Surrogate-model predictions

Q: What does ML-estimated r²SCAN+rVV10 give for a Pt3Sn(111) coating on CrB-structured NbB(111) (remark: this method has passed no lab check, and failed one on pairs that react)?
A: The separation work is 3.91 J/m2.

Q: What does ML-estimated r²SCAN+rVV10 give for Fm-3m Fe3Al(100) on Fm-3m La(100)?
A: The ideal work of separation (W_sep) is 2.76 J/m2.

Q: What does ML-estimated r²SCAN+rVV10 give for a Zn(0001) coating on B-terminated aluminium diboride-structured HfB2(0001) (remark: this method has passed no lab check, and failed one on pairs that react)?
A: The separation work is 2.32 J/m2.

Q: What does ML-estimated r²SCAN+rVV10 give for hexagonal Hf3Al3C5(0001) with an orthorhombic Pd2B(101) overlayer?
A: The ideal work of separation (W_sep) is 3.38 J/m2.

Task: estimate the ML-estimated r²SCAN+rVV10 result for L12 HfIr3(100) with a hexagonal Ti(0001) overlayer.
Answer: ideal work of separation (W_sep) 6.87 J/m2

Task: estimate the ML-estimated r²SCAN+rVV10 result for tetragonal LiOH(001) with a monoclinic TaS3(10-2) overlayer (remark: this method failed a lab check: work of separation).
Answer: ideal work of separation (W_sep) 0.19 J/m2

Q: What does ML-estimated r²SCAN+rVV10 give for cubic InP(100) with a rhombohedral KSmS2(10-14) overlayer?
A: The ideal work of separation (W_sep) is 0.74 J/m2.

Q: What does ML-estimated r²SCAN+rVV10 give for CsCl-type NdHg(110) with a β-W(100) overlayer?
A: The ideal work of separation (W_sep) is 3.09 J/m2.

Q: What does ML-estimated r²SCAN+rVV10 give for Sr(111) on C(001) (diamond structure) (remark: this method failed its lab check)?
A: The separation work is 1.99 J/m2.

Q: What does ML-estimated r²SCAN+rVV10 give for Fm-3m BaTe(100) on C2/c BiVO4(010)?
A: The ideal work of separation (W_sep) is 0.95 J/m2.

Task: estimate the ML-estimated r²SCAN+rVV10 result for C2/m Ni3Sn4(20-1) on Immm Rb2PtS2(011) (remark: this method failed a lab check: work of separation).
Answer: ideal work of separation (W_sep) 0.55 J/m2

Q: What does ML-estimated r²SCAN+rVV10 give for tetragonal Pd4Se(100) with a monoclinic NbSb2(001) overlayer?
A: The ideal work of separation (W_sep) is 3.48 J/m2.

Task: estimate the ML-estimated r²SCAN+rVV10 result for oP10-CrB4(101) with a hexagonal ZrB2(11-20) overlayer.
Answer: ideal work of separation (W_sep) 4.26 J/m2

Task: estimate the ML-estimated r²SCAN+rVV10 result for Ce(001) on Ta3N5(110) (pseudobrookite structure) (remark: this method failed its lab check).
Answer: separation work 2.47 J/m2

Task: estimate the ML-estimated r²SCAN+rVV10 result for cubic TiW(111) [bcc (111)] with a hexagonal Cr2AlC(0001) overlayer.
Answer: ideal work of separation (W_sep) 4.91 J/m2

Q: What does ML-estimated r²SCAN+rVV10 give for a NiAl(110) coating on orthorhombic perovskite-structured CaSnO3(001) (remark: this method failed a lab check: a work of adhesion's change between two substrates)?
A: The separation work is 2.01 J/m2.